PdSn4 on Ge(111)
functional: ML-r2SCAN with HSE06 band edges
remark: this method failed a lab check
Schottky barrier to the valence band: -0.03 eV

Ge3O2Te [P3m1], absolute temperature 300 K
functional: ML-r2SCAN+rVV10
phonon thermal conductivity for a grain size of 100 nm: 1.94 W m-1 K-1

As2InO8Y [P-3m1]
functional: ML-r2SCAN+U
conduction-band effective mass parallel to the ab plane: 0.41 mₑ

C14H24Cs2O18 [P-1]
functional: ML-r2SCAN+rVV10 shifted to the HSE06 gap
long-wavelength refractive-index anisotropy: 0.141